Machine-learning estimates, not calculations

According to estimated r2SCAN+rVV10, I4/mcm TiSb2(101) on Fm-3m HoAs(100) has a work of separation (WoS) of 0.98 J/m^2.
According to estimated r2SCAN+rVV10, hexagonal Ru(10-11) on orthorhombic SrCO3(101) (remark: this method failed a lab check: work of separation) has a work of separation (WoS) of 0.76 J/m^2.
At the estimated r2SCAN+rVV10 level, tetragonal CuAu(001) on rhombohedral Cs2O(10-14) (remark: this method failed a lab check: work of separation) shows a work of separation (WoS) of 0.65 J/m^2.
At the estimated r2SCAN+rVV10 level, Fm-3m Ag(110) on P6/mmm YB2(10-11) shows a work of separation (WoS) of 2.05 J/m^2.
According to estimated r2SCAN+rVV10, TiN(001)/B-terminated YB2(0001) (remark: this method has passed no lab check, and failed one on pairs that react) has an interfacial cleavage energy of 3.31 J/m^2.
According to estimated r2SCAN+rVV10, AgMg(110)/rutile-type SiO2(100) (remark: this method failed a lab check: a work of adhesion's change between two substrates) has an interfacial cleavage energy of 0.51 J/m^2.
According to estimated r2SCAN+rVV10, P42/mnm TaO2(110) on Cmcm LaRh(010) has a work of separation (WoS) of 2.06 J/m^2.
According to estimated r2SCAN+rVV10, Pm-3m TiRu(110) on I4/mmm TiAl3(112) has a work of separation (WoS) of 4.33 J/m^2.
According to estimated r2SCAN+rVV10, cubic TiW(100) [bcc (100)] on tetragonal Rb2HgO2(001) (remark: this method failed a lab check: work of separation) has a work of separation (WoS) of 2.31 J/m^2.
At the estimated r2SCAN+rVV10 level, hexagonal HfB2(0001) on hexagonal MoTe2(0001) (remark: this method failed a lab check: work of separation) shows a work of separation (WoS) of 2.01 J/m^2.
At the estimated r2SCAN+rVV10 level, tetragonal K2HgO2(110) on hexagonal ZnO(11-20) shows a work of separation (WoS) of 0.79 J/m^2.
According to estimated r2SCAN+rVV10, orthorhombic TiB(210) on trigonal BaMg2P2(10-11) (remark: this method failed a lab check: work of separation) has a work of separation (WoS) of 1.45 J/m^2.